Formula; Symmetry; Case; Method; Remark; Result
Ba2AgZn; P4/mmm; -; ML-r²SCAN; -; plasma frequency 4.30 eV
YAsF8; P2_1/m; -; ML-r²SCAN; -; static permittivity 6.15
Pm-3m CsBr(110) on Pnma MgB4(101), fit 2; -; -; ML-r²SCAN+rVV10; this method failed a lab check; work of separation 0.59 J/m²
Ba2GeSiAs4; I-4; Si vacancy, in the growth that favours it most; ML-r²SCAN+rVV10 with HSE06 band edges; further charges may be stable; formation energy with Fermi level in mid gap 1.07 eV
Nb3Mn2Fe; P4/mmm; -; ML-r²SCAN; -; resistivity at 300 K 20.7 μΩ cm
amorphous Si69N10H21 (at.%, 2.330 g/cc); -; -; ML-r²SCAN+rVV10; a learned potential made the glass; formation energy 0.05 eV/atom
monolayer GaTe on MoSi2(110); -; -; ML-r²SCAN+rVV10 with HSE06 band edges; this method failed a lab check; electron barrier 0.49 eV
Ir (111)/monolayer PtS2 junction; -; -; ML-r²SCAN+rVV10 with HSE06 band edges; this method failed a lab check; electron barrier 1.27 eV
amorphous (SiO2)0.5(Al2O3)0.201(B2O3)0.188(ZnO)0.111; -; -; ML-r²SCAN+rVV10; a learned potential made the glass; formation energy -2.81 eV/atom
RbH2SBr; Pmma; (011) surface; ML-r²SCAN+rVV10; -; ionization potential 6.03 eV
Fe5N; Pmma; -; ML-r²SCAN; -; estimated band gap 0.00 eV
BaTe4O9; C2/c; -; ML-r²SCAN; -; mean lattice thermal conductivity with one isotope of each element at 300 K by the Boltzmann equation in r2SCAN 1.15 W/(m K)
Tm2S3; Pnma; -; ML-r²SCAN; 4f levels left out; estimated band gap 0.91 eV
Y3PbC; Pm-3m; -; ML-r²SCAN, quasi-harmonic to first order; -; mean linear thermal expansion at 300 K by r2SCAN 9.0 10⁻⁶/K
VFe4Ir; C2/m; -; ML-r²SCAN; -; plasma frequency 4.40 eV
amorphous Si53B31P16 oxide; -; -; ML-r²SCAN with HSE06's shift; "a learned potential made the glass; this method failed a lab check"; estimated Tauc gap 7.94 eV
Co6MoIrPt2; C2/c; -; ML-r²SCAN; -; plasma frequency 3.42 eV
Ba2La4Sb3O2; I4/mmm; -; ML-r²SCAN+rVV10; -; bulk modulus 56 GPa
CuS2 (100) deposited on PbSe (100); -; -; ML-r²SCAN+rVV10 with HSE06 band edges; this method failed a lab check; electron barrier 0.51 eV
amorphous (HfO2)0.636(ZrO2)0.208(Al2O3)0.081(Y2O3)0.075; -; -; ML-r²SCAN+rVV10; a learned potential made the glass; density 7.54 g/cm³
K3GaO3; Pmma; -; ML-r²SCAN; without LO-TO splitting; top optical phonon 673 cm⁻¹
AgCrSnSe3; Cmcm; arsenic dopant on a selenium site; an ML model of the study of a defect (r²SCAN, against HSE06's band edges); further charges may be stable; defect's formation energy in mid-gap, under the growth that favours it 0.60 eV
BaZrHf3O9; P-6c2; neutral O vacancy, O-rich; ML-r²SCAN; -; defect formation energy 6.50 eV
WRh2Pt6; P4_2/mnm; -; ML-r²SCAN; -; plasma frequency 4.43 eV
Ca4CoO6; R-3c; -; ML-r²SCAN; -; electronic permittivity 5.21
TiN/c-BN (001) interface; -; -; ML-r²SCAN; -; interface energy 3.54 J/m²
KNbO3/YInO3 heterostructure, (001) orientation, at the in-plane lattice constant of Ba0.5Sr0.5TiO3; -; -; an ML model of a dielectric-dependent hybrid with spin–orbit coupling; this method failed a lab check; electron barrier from the first layer into the second 2.03 eV
Hf3Ca gate electrode on HfO2, with 4.5 O/nm² at the interface; -; -; ML-r²SCAN; "a learned potential made the glass; this method failed a lab check"; effective work function 3.33 eV
amorphous Te61Al39 oxide; -; -; ML-r²SCAN; a learned potential made the glass; estimated gap with tail states 2.60 eV
ZrPdAs2; P4/nmm; (001) surface; ML-RPBE; -; adsorption energy of CO by RPBE -0.57 eV
MgTi2ZnBi2O9; I-4; (100) facet, from the bulk band edges; ML-HSE; -; ionization potential 7.50 eV
Sr2Co(SO3)3; P-1; -; ML-r²SCAN+U; -; estimated band gap 3.24 eV